Surrogate-model predictions

| Crystal | Method | Remark | Work of separation [J/m²] |
|---|---|---|---|
| ScAl3C3(0001) on top of AlInAs2(112) [zincblende (110)] | estimated r²SCAN+rVV10 | - | 1.9 |
| P4132 Nb3Al2C(100) on Pm-3n Mo3Si(100) | estimated r²SCAN+rVV10 | - | 4.8 |
| Cu(111) on top of Pd4Se(001) | estimated r²SCAN+rVV10 | - | 3.3 |
| Pm-3m MgAg(110) on Fm-3m Pd(110) | estimated r²SCAN+rVV10 | - | 3.6 |
| W5Si3(101)/Tl(0001) interface | estimated r²SCAN+rVV10 | this method has passed no lab check, and failed one on pairs that react | 1.7 |
| Ta2Ni(101) on top of MoP2(021) | estimated r²SCAN+rVV10 | - | 3.6 |
| NbIr(101) on top of PtGe(011) | estimated r²SCAN+rVV10 | - | 2.9 |
| Al(111) on LaScO3(001) (orthorhombic perovskite structure) | estimated r²SCAN+rVV10 | this method failed a lab check: a work of adhesion's change between two substrates | 1.3 |
| corundum-structured Ga2O3(11−20)/Mo(110) interface | estimated r²SCAN+rVV10 | this method failed a lab check: a work of adhesion's change between two substrates | 2.8 |
| AuSn4(010) on top of MnIr(101) | estimated r²SCAN+rVV10 | - | 2.3 |
| LiH(100) on top of BiSe2(100) | estimated r²SCAN+rVV10 | - | 0.4 |
| CoGe(001) on top of tetragonal PbTiO3(100) | estimated r²SCAN+rVV10 | this method failed a lab check: work of separation | 1.9 |
| YbSi2(10-11) on top of bcc W(111) | estimated r²SCAN+rVV10 | - | 3.8 |
| Li(110) on CoSi(110) (FeSi structure) | estimated r²SCAN+rVV10 | this method has passed no lab check, and failed one on pairs that react | 2.2 |
| Al(111) on top of OsP2(001) | estimated r²SCAN+rVV10 | this method failed a lab check: work of separation | 2.9 |
| HoHg(110) on top of Nb5Si3(110) | estimated r²SCAN+rVV10 | - | 3 |
| Fd-3m YNi2(110) on Pnma Ru2Si(010) | estimated r²SCAN+rVV10 | - | 4.1 |
| LuPd(110) on top of SiO2(001) (I-42d) | estimated r²SCAN+rVV10 | this method failed a lab check: work of separation | 2.8 |
| BeTe(110) on top of Bi2Te3(0001) | estimated r²SCAN+rVV10 | - | 0.2 |
| tetragonal HfO2(001) on top of Li3Sb(110) | estimated r²SCAN+rVV10 | - | 0.9 |
| IrGe4(10-11) on top of MgPd(100) | estimated r²SCAN+rVV10 | - | 2.9 |
| LaYO3(001) on top of Na3OCl(110) | estimated r²SCAN+rVV10 | - | 1.2 |
| ScAs(100) on top of GaAs(100) | estimated r²SCAN+rVV10 | this method failed a lab check: work of separation | 1.4 |
| Pnnm OsP2(101) on C2/c Ba2ZnO3(001) | estimated r²SCAN+rVV10 | - | 1.4 |
| TiSe2(0001) on top of LiO(10-12) | estimated r²SCAN+rVV10 | this method failed a lab check: work of separation | 0.5 |
| Mo2B(101) on top of NbB(001) | estimated r²SCAN+rVV10 | - | 5.2 |
| Ta3S2(010) on top of Cr3C2(100) | estimated r²SCAN+rVV10 | - | 2 |
| VB2(10-12) on top of Ba3P4(110) | estimated r²SCAN+rVV10 | this method failed a lab check: work of separation | 2.2 |
| HoTl(100) on top of Fe(110) | estimated r²SCAN+rVV10 | - | 3.4 |
| TaNi3(001) on top of Er2O2Se(0001) | estimated r²SCAN+rVV10 | this method failed a lab check: work of separation | 1.8 |
| PrCd(110) on top of NdPO4(010) | estimated r²SCAN+rVV10 | this method failed a lab check: work of separation | 1.1 |
| HfMo2(111) on top of V3S(101) | estimated r²SCAN+rVV10 | - | 4.6 |